Machine-learning estimates, not calculations

Calculations on hexagonal Ti₂GaC(10-10)/tetragonal MnIr(112) with ML-predicted r2SCAN+rVV10 yield a work of separation per unit area of 3.16 J m⁻².